Machine-learning estimates, not calculations

| compound | case | functional | remark | +2/+1 thermodynamic level (from VBM) [eV] |
|---|---|---|---|---|
| monoclinic HfO2 | Lu_Hf substitution paired with interstitial Fe | ML-HSE06 | shallow levels aren't counted | 2.1 |